These calculated values have been blurred a little, so none is exact.

Modelling interstitial bromine (Brᵢ) diffusion in zinc-blende boron monoarsenide (singly positive) with approximate r2SCAN, one finds that the migration barrier (in all three dimensions) is 1.1 eV.
Q: What is the approximate r2SCAN with HSE06 band edges electron barrier for the Ta₂Si/Si (111) contact, with Hf segregation (remark: this method failed its lab check)? A: 0.54 eV.
Turning to the InAs/Al₀.₆₂₅Ga₀.₃₇₅As₀.₅Sb₀.₅ heterojunction, strained to InP (001), the approximate HSE06 + SOC electron barrier from the first layer into the second amounts to about 1.39 eV.
Next is Cd on Ga's site next to P on N's site in wurtzite GaN (P63mc) (remark: Cd_Ga–P_N can rearrange into a lower defect), where approximate HSE06 puts the metastable transition level above valence band (+2/+1) at about -0.6 eV.
Within approximate r2SCAN, the upper bound on the migration barrier (in all three dimensions) for interstitial silicon (Siᵢ) diffusion in bulk 2H-tungsten(IV) selenide (doubly positive) comes to 2.53 eV.
If approximate r2SCAN is used for diffusion of boron-site indium via boron vacancies in zinc-blende boron nitride (triply negative), the resulting top of the highest hop in which the guest moves is about 0.05 eV.
If you need the metastable transition level below conduction band (+1/0) for a missing arsenic atom neighboring a carbon substitutional on arsenic in B3 aluminium arsenide, approximate HSE06 gives about 1.91 eV.
We consider In substituting for Ge or Si at the Si₀.₅Ge₀.₅/Si(001) heterointerface (1.69×10¹⁴ per cm²) (remark: the alloy is an ordered stand-in), for which the approximate HSE06 segregation energy (from the interior of Si) is -0.38 eV.
Note that the approximate HSE06 binding energy (positive if they attract) (Fermi level at mid-gap) for a strontium substitutional on hafnium neighboring an aluminum substitutional on hafnium in baddeleyite-type hafnium(IV) oxide is about 0.1 eV.
For a system consisting of carbon replacing germanium or silicon at the interface between the Ge layer and the Si₀.₂₅Ge₀.₇₅(001) substrate (0.79×10¹⁴ per cm²) (remark: the alloy is an ordered stand-in), the approximate r2SCAN shift of the band offsets (Ge less Si0.25Ge0.75) is 0.0 eV.
For an oxygen-on-nitrogen antisite neighboring an oxygen-on-nitrogen antisite in orthorhombic disilicon dinitride oxide (Si₂N₂O) (Cmc2₁, orthorhombic) (remark: the host may rearrange around O_N–O_N(0)), approximate HSE06 gives the binding energy (positive if they attract) (between neutral defects) as about 2.4 eV.
The approximate r2SCAN (VASP, relaxed) prediction for the segregation energy from the bulk of Si₀.₅Ge₀.₅ contacted by an amorphous Ti₀.₅₀(Si,Ge)0.50 film containing arsenic on germanium site 11 (adjacent to 5 Ti, 2 Ge and 1 Si, sample 11) is -1.6 eV.
The metastable transition level above valence band (-1/-2) obtained with approximate r2SCAN for Ca on Hf's site next to S on O's site in monoclinic HfO2 (P21/c) is 1.5 eV.
